Estimated by a model fitted to DFT

ML-estimated HSE06 run on 2H-WS2 (space group P6_3/mmc), N–Sn defect pair (N_S–Sn_W) finished: pair binding energy (Fermi level at the conduction band minimum, isolated defects minus complex) = -0.96 eV
ML-estimated HSE06 run on HfO2 (space group Pca21), Be on Hf's site next to Zr on Hf's site finished: pair binding energy (Fermi level at the conduction band minimum, isolated defects minus complex) = -0.29 eV
surrogate HSE06 run on cuprite Cu2O, Ge–Si defect pair (Ge_Cu–Si_Cu) finished: pair binding energy (Ge_Cu^{1+} + Si_Cu^{1+} -> (Ge_Cu–Si_Cu)^{2+}, isolated defects minus complex) = -0.41 eV
ML-predicted HSE06 run on sapphire (Al2O3), C–Fe defect pair (C_Al–Fe_i) finished: pair binding energy (C_Al^{1+} + Fe_i^{3+} -> (C_Al–Fe_i)^{4+}, isolated defects minus complex) = 0.46 eV
ML-estimated HSE06 run on monoclinic ZrO2 (space group P2_1/c), Cd–Y defect pair (Cd_Zr–Y_Zr) finished: pair binding energy (Cd_Zr^{0} + Y_Zr^{0} -> (Cd_Zr–Y_Zr)^{0}, isolated defects minus complex) = 0.88 eV
ML-HSE06 run on wurtzite GaN (space group P63mc), Li on Ga's site next to a vacancy of Ga finished: pair binding energy (Fermi level at the valence band maximum, isolated defects minus complex) = 1.8 eV
ML-estimated HSE06 run on monoclinic ZnGaInO4 (space group P2/m), Ti–H defect pair (Ti_Zn–H_i), atomically ordered alloy finished: pair binding energy (Ti_Zn^{2+} + H_i^{1+} + 2 e⁻ -> (Ti_Zn–H_i)^{1+}, isolated defects minus complex) = -0.53 eV
ML-HSE06 run on α-SnO, Hf–K defect pair (Hf_Sn–K_Sn) finished: pair binding energy (Fermi level at the valence band maximum, isolated defects minus complex) = 0.01 eV
surrogate HSE06 run on anatase TiO2 (space group I4_1/amd), Li–Cu defect pair (Li_Ti–Cu_i) finished: pair binding energy (Li_Ti^{0} + Cu_i^{2+} -> (Li_Ti–Cu_i)^{2+}, isolated defects minus complex) = 0.82 eV
ML-HSE06 run on diamond cubic Si (space group Fd-3m), As on Si's site next to B on Si's site finished: pair binding energy (As_Si^{1+} + B_Si^{1-} -> (As_Si–B_Si)^{0}, isolated defects minus complex) = 0.37 eV
ML-predicted HSE06 run on 4H-SiC (space group P6_3mc), Mg–Pd defect pair (Mg_Si–Pd_C) finished: pair binding energy (Mg_Si^{2-} + Pd_C^{0} -> (Mg_Si–Pd_C)^{2-}, isolated defects minus complex) = 0.85 eV
ML-HSE06 run on wurtzite AlN (space group P63mc), Sn on Al's site next to interstitial H finished: pair binding energy (Fermi level at the conduction band minimum, isolated defects minus complex) = -0.09 eV
surrogate HSE06 run on cassiterite (SnO2), In–S defect pair (In_Sn–S_O) finished: pair binding energy (In_Sn^{1-} + S_O^{2+} -> (In_Sn–S_O)^{1+}, isolated defects minus complex) = 1.21 eV
estimated HSE06 run on wurtzite ZnO (space group P63mc), In on Zn's site next to interstitial Zn finished: pair binding energy (In_Zn^{1+} + Zn_i^{2+} + 2 e⁻ -> (In_Zn–Zn_i)^{1+}, isolated defects minus complex) = -0.5 eV
ML-HSE06 run on beta-Ga2O3, vacancy–vacancy defect pair (V_Ga–V_Ga) finished: pair binding energy (V_Ga^{2-} + V_Ga^{1-} -> (V_Ga–V_Ga)^{3-}, isolated defects minus complex) = 0.19 eV
ML-HSE06 run on monoclinic ZrHfO4 (space group Pc), Sc–Y defect pair (Sc_Zr–Y_Zr), atomically ordered alloy finished: pair binding energy (Sc_Zr^{1+} + Y_Zr^{1+} -> (Sc_Zr–Y_Zr)^{2+}, isolated defects minus complex) = 0.93 eV
estimated HSE06 run on cubic BAs, Sc–Mn defect pair (Sc_B–Mn_i) finished: pair binding energy (Fermi level at the conduction band minimum, isolated defects minus complex) = 0.3 eV
surrogate HSE06 run on BN (space group F-43m), Fe on B's site next to interstitial Ni finished: pair binding energy (Fe_B^{1-} + Ni_i^{1-} -> (Fe_B–Ni_i)^{2-}, isolated defects minus complex) = 1.35 eV
surrogate HSE06 run on zinc-blende SiGe (space group F-43m), Be on Ge's site next to a vacancy of Ge, an ordered alloy finished: pair binding energy (Be_Ge^{2-} + V_Ge^{0} + 2 h⁺ -> (Be_Ge–V_Ge)^{0}, isolated defects minus complex) = 0.87 eV
estimated HSE06 run on GaAs, vacancy–Li defect pair (V_As–Li_i) finished: pair binding energy (V_As^{1-} + Li_i^{1+} + 2 e⁻ -> (V_As–Li_i)^{2-}, isolated defects minus complex) = 0.98 eV
ML-HSE06 run on bixbyite In2O3, Re–F defect pair (Re_In–F_i) finished: pair binding energy (Re_In^{2+} + F_i^{1-} -> (Re_In–F_i)^{1+}, isolated defects minus complex) = 0.89 eV
ML-HSE06 run on cubic C (space group Fd-3m), Be–W defect pair (Be_C–W_C) finished: pair binding energy (neutral defects, isolated defects minus complex) = 8.02 eV
surrogate HSE06 run on alpha-quartz SiO2 (space group P3221), Re on Si's site next to Sn on Si's site finished: pair binding energy (neutral defects, isolated defects minus complex) = 0.3 eV
ML-estimated HSE06 run on 2H-WSe2, Mg–C defect pair (Mg_W–C_i) finished: pair binding energy (Mg_W^{2-} + C_i^{1+} -> (Mg_W–C_i)^{1-}, isolated defects minus complex) = 2.51 eV